Machine-learning estimates, not calculations

surrogate HSE06 run on polar orthorhombic HfO2, As on O's site next to P on Hf's site (remark: shallow levels aren't counted) finished: position of the +4/+2 level above the VBM = 2.11 eV
ML-HSE06 run on wurtzite GaN (space group P63mc), Ag_Ga-Cd_Ga complex (remark: shallow levels aren't counted) finished: 0/-1 level relative to the VBM = 0.71 eV
surrogate HSE06 run on β-Ga2O3, single Sb atom replacing Ga in the first coordination shell of the Hf_Ga substitutional defect finished: E_B (neutral) = 0.16 eV
ML-estimated HSE06 run on 3C-SiC (space group F-43m), B on C's site next to interstitial Na (remark: shallow levels aren't counted) finished: thermodynamic charge transition level (+1/0) from the valence band = 0.23 eV
ML-estimated r2SCAN run on Al2O3 (space group R-3c), migration of interstitial Zr, corundum, charge 0 finished: rate-limiting migration barrier = 2.29 eV